Surrogate-model predictions

VTc(100) deposited on YSb(100)
functional: surrogate r2SCAN+rVV10
work of separation per unit area: 3.66 J/m²

HfTe2(0001) deposited on Ag(110)
functional: surrogate r2SCAN+rVV10
work of separation per unit area: 0.85 J/m²

YMg(110) deposited on ZrIr3(100)
functional: surrogate r2SCAN+rVV10
work of separation per unit area: 4.5 J/m²

C2/m CoGe(110) on Pmn21 WTe2(001)
functional: surrogate r2SCAN+rVV10
work of separation per unit area: 1.16 J/m²